Values estimated by a neural network for possibly hypothetical materials

With ML-r²SCAN+rVV10, we obtain for Be3Sb2P4 (P21) (at 300 K) a lattice thermal conductivity κ_pure of isotopically pure material of 23 W/m·K.
Calculations on DyOBr (P4/nmm) (at 300 K) with ML-DFT (r2SCAN) yield a lattice thermal conductivity κ_pure of isotopically pure material of 6 W/m·K.
With ML-DFT (r2SCAN), we obtain for Ba3Ca2O5 (P-3m1) (at 300 K) a lattice thermal conductivity κ_pure of isotopically pure material of 2.2 W/m·K.
Calculations on FeInTeO6 (P-421m) (at 300 K) with ML-DFT (r2SCAN) yield a lattice thermal conductivity κ_pure of isotopically pure material of 12 W/m·K.
Calculations on Ra2LaMoO6 (C2/m) (at 300 K) with ML-r²SCAN+U yield a lattice thermal conductivity κ_pure of isotopically pure material of 1.5 W/m·K.
Calculations on InGeSiP (Pmc2_1) (at 300 K) with ML-r²SCAN+rVV10 yield a lattice thermal conductivity κ_pure of isotopically pure material of 30 W/m·K.
With ML-DFT (r2SCAN), we obtain for AsO2F (Cc) (at 300 K) a lattice thermal conductivity κ_pure of isotopically pure material of 11 W/m·K.
With ML-DFT (r2SCAN), we obtain for C16H16CuN2O5 (P-1) a Tr(κL)/3 of the isotopically pure material at 300 K (BTE, r2SCAN functional) of 1.8 W/m·K.
Calculations on Bi2CdS4 (C2/m) (at 300 K) with ML-r²SCAN+rVV10 yield a lattice thermal conductivity κ_pure of isotopically pure material of 1.5 W/m·K.
With ML-DFT (r2SCAN), we obtain for K2B2Se7 (C2/c) a Tr(κL)/3 of the isotopically pure material at 300 K (BTE, r2SCAN functional) of 0.7 W/m·K.
Calculations on Mg2SiO4 (Imma) with ML-DFT (r2SCAN) yield a Tr(κL)/3 of the isotopically pure material at 300 K (BTE, r2SCAN functional) of 21 W/m·K.
With ML-DFT (r2SCAN), we obtain for La3NSe3 (C2/m) a Tr(κL)/3 of the isotopically pure material at 300 K (BTE, r2SCAN functional) of 1.5 W/m·K.
With ML-DFT (r2SCAN), we obtain for Sn5S8 (C2/m) (at 300 K) a lattice thermal conductivity κ_pure of isotopically pure material of 1.3 W/m·K.
Calculations on ScTlInBiS5 (R-3m) (at 300 K) with ML-r²SCAN+rVV10 yield a lattice thermal conductivity κ_pure of isotopically pure material of 1.4 W/m·K.
With ML-DFT (r2SCAN), we obtain for K2CdP2O8·2H2O (P-1) (at 300 K) a lattice thermal conductivity κ_pure of isotopically pure material of 1.2 W/m·K.
Calculations on CsSb3O8 (P-3) with ML-DFT (r2SCAN) yield a Tr(κL)/3 of the isotopically pure material at 300 K (BTE, r2SCAN functional) of 4 W/m·K.
Calculations on Na2LaPuS4 (Cmm2) (at 300 K) with ML-DFT (r2SCAN) yield a lattice thermal conductivity κ_pure of isotopically pure material of 2.1 W/m·K.
Calculations on Sr2SiBiTe2PS6 (P-1) (at 300 K) with ML-r²SCAN+rVV10 yield a lattice thermal conductivity κ_pure of isotopically pure material of 0.6 W/m·K.
With ML-r²SCAN+rVV10, we obtain for Sr5Bi2Se2S6 (P-3m1) (at 300 K) a lattice thermal conductivity κ_pure of isotopically pure material of 2.9 W/m·K.
With ML-r²SCAN+rVV10, we obtain for Ca3Bi4Te9 (P2_12_12) (at 300 K) a lattice thermal conductivity κ_pure of isotopically pure material of 0.7 W/m·K.
Calculations on InBi3Sb12S18O6 (P-1) (at 300 K) with ML-DFT (r2SCAN) yield a lattice thermal conductivity κ_pure of isotopically pure material of 0.8 W/m·K.
With ML-DFT (r2SCAN), we obtain for Dy6TeO12 (C2/m) a Tr(κL)/3 of the isotopically pure material at 300 K (BTE, r2SCAN functional) of 6 W/m·K.
With ML-r²SCAN+rVV10, we obtain for Ca3Ga3SbTe5S4 (Cmc2_1) (at 300 K) a lattice thermal conductivity κ_pure of isotopically pure material of 1.0 W/m·K.
Calculations on Dy4Tl2S7 (P-31c) (at 300 K) with ML-r²SCAN+rVV10 yield a lattice thermal conductivity κ_pure of isotopically pure material of 1.1 W/m·K.
Calculations on MnScSe2 (P321) (at 300 K) with ML-r²SCAN+rVV10 yield a lattice thermal conductivity κ_pure of isotopically pure material of 2.5 W/m·K.
With ML-r²SCAN+rVV10, we obtain for DySb2AsSe6 (P2_1/m) (at 300 K) a lattice thermal conductivity κ_pure of isotopically pure material of 1.1 W/m·K.
With ML-r²SCAN+rVV10, we obtain for K2RbGaAsP (Imma) (at 300 K) a lattice thermal conductivity κ_pure of isotopically pure material of 0.9 W/m·K.
With ML-DFT (r2SCAN), we obtain for Cd3Ga4SnP4S4 (R3m) (at 300 K) a lattice thermal conductivity κ_pure of isotopically pure material of 8 W/m·K.
Calculations on NiCoGeO4 (Imma) (at 300 K) with ML-r²SCAN+U yield a lattice thermal conductivity κ_pure of isotopically pure material of 30 W/m·K.
With ML-DFT (r2SCAN), we obtain for Na3InCr2Se6 (C2/m) (temperature: 300) a Tr(κL)/3 of the isotopically pure material at 300 K (BTE, r2SCAN functional) of 2.6 W/m·K.
With ML-r²SCAN+U, we obtain for PdV4O9 (P4/n) (at 300 K) a lattice thermal conductivity κ_pure of isotopically pure material of 6 W/m·K.
Calculations on NiZrSnO6 (Cmcm) (at 300 K) with ML-DFT (r2SCAN) yield a lattice thermal conductivity κ_pure of isotopically pure material of 15 W/m·K.